Machine-learning estimates for real and hypothetical materials (not simulated directly):

RaCrP2O7 (space group P-1) by ML-r2SCAN+U and HSE06 => ε_s 8.2
amorphous Be2Al2O5 in contact with 4H-SiC by ML-r2SCAN with hybrid band edges (remark: a learned potential made the glass; this method failed a lab check) => conduction band offset (CBO, barrier for electrons) 1.45 eV
single-layer ZrNCl on a Zn (0001) electrode by ML-r2SCAN+rVV10 with HSE06 band edges (remark: this method failed a lab check) => φ_Bn 0.20 eV
BaZr0.75Ti0.25O3/Ba0.5Sr0.5ZrO3 on SrSnO3(001) by an ML model of a dielectric-dependent hybrid with spin–orbit coupling (remark: this method failed a lab check) => conduction band step from BaZr0.75Ti0.25O3 to Ba0.5Sr0.5ZrO3 0.98 eV
Ru alloyed with B (T = 600 K) by ML-DFT (r2SCAN) => ΔG_seg at grain boundaries -1.66 eV
RbKCaGeBr2H4 (space group P-1) by ML-r2SCAN+rVV10 => rigidity modulus 7.6 GPa
amorphous Ti35S56Te9 by ML-r2SCAN+rVV10 (remark: a learned potential made the glass) => per-atom formation energy -1.19 eV per atom
a-B24.7Si12.7O62.5 by ML-r2SCAN with HSE06's shift (remark: a learned potential made the glass; this method failed a lab check) => predicted Tauc gap 8.12 eV
Ca26ThW27Se9 (space group P3m1) by ML-hybrid DFT (HSE06) => predicted band gap 0.00 eV
BeGeP2 (space group P-4m2), temperature: 300 by ML-DFT (r2SCAN) => average lattice thermal conductivity κ_L at 300 K without isotope scattering (Boltzmann transport equation, r2SCAN) 106 W/mK
a-Sn31.4Nb1.7O66.9 by ML-DFT (r2SCAN) (remark: a learned potential made the glass) => ε_s 15.1
NaCoIrO4 (space group P21/c) by ML-r2SCAN+U and HSE06 => ε_s 12.3
Zr3Cu4Si2/SiGe (110) Schottky contact by ML-DFT (r2SCAN) => specific interfacial energy 0.61 J/m^2
CsYbCoS3 (space group Cmcm) by ML-r2SCAN+rVV10 => formation energy -1.45 eV per atom
amorphous ZrO2 covered by W3Au, interfacial oxygen 4.5 nm⁻² by ML-DFT (r2SCAN) (remark: a learned potential made the glass; this method failed a lab check) => gate electrode EWF 4.50 eV
KNdTe2 (10-11)/RbSmO2 (10-14) junction, lattice match 2 by ML-r2SCAN+rVV10 with HSE06 band edges (remark: 4f levels left out) => valence band step from RbSmO2 to KNdTe2 0.88 eV
Hf2OsRh (space group Fm-3m), (211) facet by ML-r2SCAN+rVV10 => γ_surf 2.49 J/m^2
Y (0001) bonded to NaTaO3 (001) (orthorhombic perovskite structure) by ML-r2SCAN+rVV10 (remark: this method failed a lab check) => work of interfacial separation per unit area 2.35 J/m^2
single-layer PbI2 on a NiSi2 (110) electrode by ML-r2SCAN+rVV10 with HSE06 band edges (remark: this method failed a lab check) => φ_Bn 0.31 eV
Co2P/SiGe (110) Schottky contact by ML-DFT (r2SCAN) => specific interfacial energy 0.93 J/m^2
LiIn2PSe2 (space group I-4m2), (001) facet by ML-r2SCAN+rVV10 => ionisation energy 4.77 eV
amorphous arsenic-antimony-selenium (18 at.% As, 32 at.% Sb and 50 at.% Se) by ML-DFT (r2SCAN) (remark: a learned potential made the glass) => ε_s 23.4
amorphous arsenic-antimony-selenium-sulfur (28 at.% As, 4 at.% Sb, 19 at.% Se and 49 at.% S) by ML-r2SCAN+rVV10 (remark: a learned potential made the glass) => material density 3.43 g/cm³
single-layer InSe on a ZrTe2 electrode by ML-r2SCAN+rVV10 with HSE06 band edges (remark: this method failed a lab check) => φ_Bn 0.95 eV